Rough figures, taken from calculations and perturbed at random

{"formula": "InGaZnO₄ (IGZO)", "sg": "P2/m", "case": "W substituting for In complexed with a missing In atom, ordered alloy phase", "xc": "approximate HSE06", "pair binding energy (W_In²⁺ + v_In³⁻ ⇌ (W_In-v_In)⁻, energy released on pairing) [eV]": 2.82}
{"formula": "anatase titanium dioxide", "sg": "I4₁/amd", "case": "H at an interstitial site complexed with H at an interstitial site", "xc": "approximate HSE06", "pair binding energy (neutral defects, energy released on pairing) [eV]": 0.2}
{"formula": "monoclinic HfO2", "sg": "P21/c", "case": "Sn on Hf's site next to Zr on Hf's site", "xc": "approximate HSE06", "pair binding energy (neutral defects, energy released on pairing) [eV]": 0.58}
{"formula": "α-alumina", "sg": "R3̄c", "case": "Ti substituting for Al complexed with Y substituting for Al", "xc": "approximate HSE06", "pair binding energy (Ti_Al⁺ + Y_Al⁺ ⇌ (Ti_Al-Y_Al)²⁺, energy released on pairing) [eV]": 0.15}
{"formula": "bixbyite indium oxide", "case": "Hf substituting for In complexed with F at an interstitial site", "xc": "approximate HSE06", "remark": "Hf_In–F_i can rearrange into a lower defect; F_i can rearrange into a lower defect", "pair binding energy (Hf_In⁺ + Fᵢ⁻ ⇌ (Hf_In-Fᵢ)⁰, energy released on pairing) [eV]": 0.76}
{"formula": "rock-salt magnesium oxide", "case": "B substituting for Mg complexed with Li substituting for Mg", "xc": "approximate HSE06", "pair binding energy (B_Mg⁺ + Li_Mg⁻ ⇌ (B_Mg-Li_Mg)⁰, energy released on pairing) [eV]": 1.38}
{"formula": "SiC (silicon carbide)", "sg": "F4̄3m", "case": "Te–vacancy pair moving on the Si sublattice, 3C, q = +1, unpaired electrons: 1", "xc": "approximate HSE06", "migration barrier in all three dimensions [eV]": 6.61}
{"formula": "monoclinic zirconia", "sg": "P2₁/c", "case": "Cl substituting for O complexed with an O self-interstitial", "xc": "approximate HSE06", "remark": "Cl_O–O_i(+3) has rearranged away from the named sites", "pair binding energy (Cl_O⁺ + Oᵢ²⁺ ⇌ (Cl_O-Oᵢ)³⁺, energy released on pairing) [eV]": 0.43}